Estimated by a model fitted to DFT

ML-estimated HSE06 run on monoclinic ZrO2, K_i-Al_Zr complex (remark: shallow levels aren't counted) finished: ε(0/+) − Ev = 0.68 eV
ML-predicted HSE06 run on alpha-quartz GeO2 (space group #152), Sn_Ge-In_Ge complex finished: binding energy for In_Ge^0 + Sn_Ge^0 → (In_Ge–Sn_Ge)^0 (positive = bound) = 0.14 eV
ML-HSE06 run on wurtzite GaN, Sr_Ga-Be_Ga complex (remark: shallow levels aren't counted) finished: ε(-/0) − Ev = 0.86 eV
ML-HSE06 run on wurtzite AlN, Cr_i-C_N complex finished: binding energy for C_N^+ + Cr_i^2+ → (C_N–Cr_i)^3+ (positive = bound) = 1.39 eV
surrogate HSE06 run on diamond cubic Si (space group #227), Li_i-B_Si complex finished: binding energy for B_Si^- + Li_i^+ → (B_Si–Li_i)^0 (positive = bound) = 0.34 eV
ML-HSE06 run on β-Ga2O3, Si_Ga-Hf_Ga complex finished: binding energy for Fermi level at the conduction band minimum (positive = bound) = -0.28 eV
surrogate HSE06 run on hexagonal SiC (space group #186), Ti interstitial migration, 4H, q=0 finished: migration barrier = 2.5 eV
ML-HSE06 run on monoclinic HfZrO4 (space group #7), Li_Hf-Ge_Hf complex, alloy in an ordered configuration finished: binding energy for Ge_Hf^0 + Li_Hf^- → (Ge_Hf–Li_Hf)^- (positive = bound) = 0.82 eV